This document contains no calculations or measurements, only machine-learned estimates of what each named method would give. Some random noise has been added.

Within surrogate HSE06, the neutral-pair binding energy for a pair of adjacent defects in silicon comprising the Br_Si substitutional defect and an extra Ni atom between lattice sites comes to 1.25 eV.
System: monolayer WS2 containing a single Si atom replacing S and one O atom adsorbed on the sheet as nearest neighbours (remark: all defects neutral); functional: surrogate HSE06; defect-pair binding energy: 2.9 eV.
Surrogate r2SCAN | the Ru_i defect sitting between the HfGe film and the Si(001) surface (remark: an idealized interface) | dopant segregation energy (positive if the dopant prefers the semiconductor interior to every interface site) | -1.51 eV
The surrogate r2SCAN+rVV10 prediction for the work of separation of the interface between Rh(111) and β-YF3-type YF3(010) containing a sheet density of 1.2e15 P atoms per cm² (remark: this method failed a lab check: a work of adhesion's change between two substrates) is about 0.3 J/m2.
At the surrogate HSE06 level, the pair stabilization energy (energy saved by combining two neutral defects into a neutral complex) for a defect pair in SiGe (F-43m) with Pd occupying one Si site next to the Li interstitial is 2.0 eV.
In this work, the neutral-pair binding energy (positive when the pair is more stable than its separate neutral parts) for the nearest-neighbour configuration of the Y_Zn substitutional defect and a vacancy left by a missing S atom in zinc-blende ZnS at the surrogate HSE06 level is 1.7 eV.
Method: surrogate HSE06; property: neutral-pair binding energy; structure: H substituting for S directly beside one Ag atom adsorbed on the sheet in monolayer WS2; value: 2.0 eV.
